Neither calculated nor measured, every value below is a machine-learned model's estimate of what the named method would find. Some random noise has been added.

At the surrogate DFT-HSE06 level, the binding energy (positive if they attract) (between neutral defects) for Co on Mo's site next to Hf on Mo's site in 2H-MoS2 (P63/mmc) is 0.6 eV.
Modelling substitutional Se on the Si site in the interfacial region of AuCu/Si (001) (remark: an idealized interface) with surrogate DFT-r2SCAN, one finds that the dopant segregation energy (positive if the dopant prefers the semiconductor interior to every interface site) is about -1.60 eV.
Within surrogate DFT-HSE06, the binding energy (positive if they attract) (between neutral defects) for a substitutional zinc atom paired with interstitial carbon in Ge comes to about 1.5 eV.
[surrogate DFT-HSE06] The defect binding energy (pair and separate parts all uncharged, positive means bound) for one Mo atom adsorbed on the sheet with a single Se atom replacing S as its nearest neighbour in 1L-WS2 is 1.06 eV.
Within the surrogate DFT-r2SCAN approximation, the segregation energy (dopant energy at the best interface site minus that inside the semiconductor) for S at an interstitial site sitting between the Zr3In film and the Si (001) surface (remark: an idealized interface) takes the value -3.8 eV.
Here the bulk-to-interface segregation energy for a-Al2Si2O7 on Ge (001) with one B atom in place of a host Ge atom at the interface (remark: an idealized interface; a learned potential made the glass) is given by surrogate DFT-r2SCAN as -2.6 eV.
Result for the RuAl (110)/MoB (112) interface after the addition of 3.9e14 atoms/cm² of Cr (remark: this method has passed no lab check, and failed one on pairs that react), surrogate r2SCAN+rVV10 level, separation energy per unit area (after relaxation, impurity kept on the side that minimizes the energy): 3.89 J m⁻².
Surrogate DFT-HSE06 predicts the neutral-interstitial binding energy for the defect in diamond cubic Si made by adding a single Ta interstitial to a cluster of two Ge substituted next to a vacancy to be 2.7 eV.
The Eb (energy released on pairing) for neutral defects for an interstitial N atom adjacent to Zr at the B position (Nᵢ–Zr_B) in cubic BAs, according to surrogate DFT-HSE06, is about 2.6 eV.
At the surrogate r2SCAN+rVV10 level, the relaxed work of adhesion for the Cu (111)/B-terminated ZrB2 (0001) stack with Cl at an areal density of 3.3 nm^-2 between the layers (remark: this method has passed no lab check, and failed one on pairs that react) is 2.5 J m⁻².
For reference, the surrogate DFT-r2SCAN work of separation (relaxed, with the impurity staying on whichever surface gives the lower energy) for Pd (001) in contact with TaN-terminated tungsten carbide-structured TaN (10-11) across an interface containing 10.0 Cl atoms per square nanometre (remark: not checked against measurements) is 0.4 J m⁻².
